Estimated by a model fitted to DFT

bcc Cr(110) grown on cubic MgPd(110) by ML-estimated r²SCAN+rVV10 => W_sep 3 J/m²
R-3m Bi(01-12) on I4/mcm Hf2Ge(211) by ML-estimated r²SCAN+rVV10 => W_sep 1.8 J/m²
cubic HoTe(100) grown on fcc Cu(110) by ML-estimated r²SCAN+rVV10 => W_sep 1.8 J/m²
pyrite-type PdAs2(110) grown on tetragonal Cu2CdSiTe4(001) by ML-estimated r²SCAN+rVV10 (remark: this method failed a lab check: work of separation) => W_sep 0.7 J/m²
film of Pb(001) on TiO2(110) (rutile type) by ML-estimated r²SCAN+rVV10 (remark: this method failed a lab check: a work of adhesion's change between two substrates) => W_sep 0.7 J/m²
Fm-3m Co2MnSi(111) on Pm-3n Mo3Ga(111) by ML-estimated r²SCAN+rVV10 => W_sep 5.4 J/m²
hexagonal Ta2GaC(0001) grown on trigonal Si3N4(10-10) by ML-estimated r²SCAN+rVV10 (remark: this method failed a lab check: work of separation) => W_sep 3.6 J/m²
cubic CdF2(111) grown on hexagonal WS2(0001) by ML-estimated r²SCAN+rVV10 => W_sep 0.3 J/m²